Q: What does ML-r²SCAN, quasi-harmonic to first order give for CuLaSiTa (Pmma)?
A: The direction-averaged linear expansion coefficient αL(300 K) computed with the r2SCAN functional is 9.2 ×10⁻⁶ K⁻¹.

Q: What does ML-r²SCAN with HSE06 band edges give for Si vacancy in In3AgSiO7 (P63) (remark: further charges may be stable)?
A: The (0/+) donor level above the valence band is 1.03 eV.

Q: What does ML-HSE give for C2O6Sn (Pa-3)?
A: The total (electronic + ionic) dielectric constant is 6.16.

Q: What does ML-r²SCAN give for amorphous WSiB (atomic ratio W:Si:B = 61:16:23) (remark: a learned potential made the glass)?
A: The formation energy E_f is 0.10 eV per atom.

Task: estimate the ML-r²SCAN+rVV10 with HSE06 band edges result for CaF2(111) (Fm-3m) covered by Cu6Sn5(110) (C2/c) (remark: this method failed a lab check).
Answer: n-type Schottky barrier 3.45 eV

Q: What does ML-r²SCAN with HSE06's shift give for amorphous Si16.5Al11Y8.1B1.1O63.3 (remark: a learned potential made the glass; this method failed a lab check)?
A: The estimated Tauc optical gap is 6.45 eV.

Q: What does ML-r²SCAN give for AsLiO4Rb2 (Cmc2_1)?
A: The ion-clamped dielectric constant is 2.56.

Q: What does ML-HSE06+SOC give for the InAsSb (6.25% Sb)/AlGaSb (62.5% Al) interface on a (110) GaSb substrate (remark: this method failed a lab check)?
A: The ΔEc (Al0.625Ga0.375Sb relative to InAs0.9375Sb0.0625) is 1.39 eV.

Q: What does ML-r²SCAN give for Ag4F10Hf(100) (I4/m)?
A: The E_surf is 0.39 J/m^2.

Q: What does ML-r²SCAN give for H3O6P2Rb(010) (P-1) (from the bulk band edges)?
A: The ionisation energy is 7.31 eV.

Task: estimate the ML-r²SCAN+rVV10 result for CuAu(101) deposited on olivine-type BeAl2O4(101) (remark: this method failed a lab check).
Answer: W_sep 0.99 J/m^2

Task: estimate the ML-r²SCAN result for AlPd8Si3 (Pm-3m).
Answer: incompressibility 179 GPa

Task: estimate the ML-r²SCAN+U result for NbO25P9 (I-4).
Answer: shear modulus of elasticity 32.4 GPa

Q: What does ML-r²SCAN+rVV10 with HSE06 band edges give for MgAl2O4(110) (Fd-3m) covered by CdAs2(100) (I4_122)?
A: The ΔEv (CdAs2 relative to MgAl2O4) is 3.54 eV.

Task: estimate the ML-HSE result for Y3AuO6 (P-1).
Answer: total (electronic + ionic) dielectric constant 14.1

Q: What does ML-HSE06+SOC give for the Si0.6875Ge0.1875Sn0.125/SiSn (6.25% Sn) interface on a (001) Si0.1875Ge0.8125 substrate (remark: this method failed a lab check)?
A: The ΔEv (Si0.6875Ge0.1875Sn0.125 relative to Si0.9375Sn0.0625) is 0.15 eV.